Estimates, from a fitted model

ML-estimated Debye temperature [K]:
Ti2SiNi2Ge2 = 457
barium orthogermanate = 315
NdPt2B2C = 356
VAlPt = 337
tristrontium dibismuthide = 164
La₃Sb₄Pt₃ = 221
Ag0.0285Cu0.0015TaS2 = 240
SrZnAsF = 323
YSiPt = 303
Na2Ce9Ta9Bi12Sb2 = 167
ErSI = 166
Mn₂FeF₆ = 409
BaNa₀.₉Li₀.₁SbSe₃ = 179
YPRu = 367
SnH₈N₂Br₆ = 175
Nb0.53Mn2.47 = 416